Surrogate-model predictions for known or invented materials (not simulated directly).

Task: estimate the ML-r2SCAN+rVV10 shifted to the HSE06 gap result for Rb2CaZnSb2 (space group Ibam, no. 72).
Answer: ideal solar cell efficiency for a 0.5 μm thick absorber with direct absorption only 20.2 %

Task: estimate the ML-r²SCAN result for Mn2Co3Ga (space group Cmmm, no. 65).
Answer: Im ε_inter at ħω = 1.5 eV 17.4

Q: What does ML-r²SCAN give for Ta4C3 (space group Cmmm, no. 65)?
A: The absorption cross section per particle volume (C_abs/V) for a small sphere immersed in water, 700 to 1350 nm is 5.06 μm²/μm³.

Q: What does ML-r²SCAN give for Ca2Al6FePd6Ru (space group Cm)?
A: The B/G ratio is 2.40.

Q: What does ML-r2SCAN+rVV10 with HSE06 band edges give for R-3 BiI3(0001) on I-4 Cu2ZnSnS4(001)?
A: The conduction band offset (BiI3 relative to Cu2ZnSnS4) is -0.74 eV.

Q: What does ML-r2SCAN with spin–orbit coupling give for CaLiCuSe2 (space group C2/m, no. 12)?
A: The k-linear conduction-band spin-splitting coefficient is 0.0000 eV Å.

Task: estimate the ML-r2SCAN+rVV10 result for Te8Pt5Se12 (space group P21/c).
Answer: cohesive energy with SOC 3.38 eV/atom

Task: estimate the ML-r²SCAN result for Ba2Mg8Zn3Ni3O3 (space group Fm-3m, no. 225).
Answer: absorption cross section per particle volume (C_abs/V) for a small sphere immersed in water, 400 to 700 nm 19.5 μm²/μm³

Q: What does ML-HSE06 with spin–orbit coupling give for In0.1875Al0.8125As/Si0.78125Ge0.21875 on GaAs(110)?
A: The predicted band gap of Si0.78125Ge0.21875 is 0.92 eV.

Q: What does ML-r²SCAN give for Bi3NiSn3Ge2 (space group P-62m, no. 189)?
A: The bare conduction-electron plasma energy Ep is 4.70 eV.

Task: estimate the ML-r2SCAN with HSE06 band edges result for Fe on Al's site in Bi2Al4S9 (space group P-3c1) (in the growth that favours it most) (remark: further charges may be stable).
Answer: formation energy E_f of the defect with charge +1 for a Fermi level at the top of the valence band 0.14 eV

Q: What does ML-r²SCAN give for RbP3O8 (space group P21/m, no. 11)?
A: The hole density-of-states effective mass is 10.2 m0.